Neural-network predictions for real and hypothetical materials (not calculations).

- tetragonal GaIrCuAgTe₄ [I4̄]: ML-r2SCAN meta-GGA r2SCAN-BTE orientationally averaged lattice thermal conductivity at 300 K in the isotopically pure limit 3.01 W/(m·K)
- rhombohedral SrPtB₂O₆ [R3̄], temperature: 300 K: ML-r2SCAN meta-GGA κ_lat without phonon-isotope scattering 10.6 W/(m·K)
- trigonal Ho₂O₂GeN₂ [P3̄m1], temperature: 300 K: ML-r2SCAN meta-GGA κ_lat without phonon-isotope scattering 10.8 W/(m·K)
- rhombohedral CuCo₃O₈ (copper cobalt oxide) [R3̄m], temperature: 300 K: ML-r2SCAN+U+rVV10 κ_lat without phonon-isotope scattering 89 W/(m·K)